- LiGaBr₃ (Pnma, #62): ML-HSE estimated band gap 4.18 eV
- TbVO₄(100) (I4₁/amd) covered by Th(111) (Fm-3m): ML-r2SCAN+rVV10 with HSE06 band edges (remark: this method failed a lab check; 4f levels left out) electron barrier 0.34 eV
- Sn₄ZnSe₅ (R3m, #160): ML-evGW0 estimated band gap 0.70 eV
- BaPd2Si2 (C2/c): ML-r²SCAN shear modulus 30.6 GPa
- interface of Al₀.₃₇₅In₀.₆₂₅P with In₀.₈₇₅Al₀.₁₂₅As₀.₃₁₂₅P₀.₆₈₇₅ on a (001) In₀.₄₈Ga₀.₅₂As substrate: ML-HSE06 + spin-orbit coupling (remark: this method failed a lab check) hole barrier from the first layer into the second -0.20 eV
- Al2Cd7Pb15Br50 (P-31m): ML-r2SCAN+rVV10 mean electron effective mass 0.79 m_e
- Ge₀.₀₆Si₀.₂₅Sb₀.₂₃Se₀.₄₆ glass: ML-r2SCAN+rVV10 (remark: a learned potential made the glass) Young's modulus 21.5 GPa
- Pr₈Si₇SbAu₁₆ (Pnma, #62): ML-r²SCAN plasma frequency 2.24 eV
- SrLuS₂F (P4/mmm, #123): ML-r2SCAN+rVV10 formation energy -2.87 eV/atom
- TiAl/F-terminated diamond(001): ML-r²SCAN interface energy -2.09 J/m²
- amorphous W48Te8S44: ML-r2SCAN with HSE06's shift (remark: a learned potential made the glass; this method failed a lab check) estimated Tauc gap 2.19 eV
- Rh, Sb as a dilute alloying solute: ML-r²SCAN heat of solution from its element -0.50 eV